Surrogate-model predictions

ZrB12(110)/Ru2Si(100) / ML-estimated r²SCAN+rVV10 / ideal work of separation (W_sep): 4.9 J/m2
triclinic HfZrO4(110) [baddeleyite (110)]/KF(100) / ML-estimated r²SCAN+rVV10 / ideal work of separation (W_sep): 0.84 J/m2
BaCu2O2(001)/Ba3TiS5(001) / ML-estimated r²SCAN+rVV10 / ideal work of separation (W_sep): 1.31 J/m2
ScSb(100)/LiI(100) / ML-estimated r²SCAN+rVV10 (remark: this method failed a lab check: work of separation) / ideal work of separation (W_sep): 0.65 J/m2